Q: What does ML-r2SCAN+rVV10 give for Er₅As₄Se [No. 71]?
A: The bulk modulus is 90 GPa.

Q: What does ML-r2SCAN+D4 give for Ca₂(CN₂)Cl₂(11-3) surface [No. 12]?
A: The surface energy is 0.4 J/m2.